Estimates, from a fitted model

# ML-estimated elastic constant C12 [gigapascals]; ML-estimated volume per atom [Å³]; ML-estimated rigidity modulus [GPa]
SrSbP₅O₁₅ = 23, 13.44, 29.6
Fe₀.₇₈Ni₀.₂₂ = 120, 12.07, 61
Sr₅Au₃ = 21, 33.4, 11.1
Li₅InO₄ = 52, 9.73, 56
Ni₀.₉₂Co₀.₁O₂ = 90, 10.35, 52
Ti3Zn7Ag2O14 = 120, 11.74, 44.2
Ca(PO₂)₂ = 35, 14.00, 25.6
SmGaO₃ = 130, 11.34, 92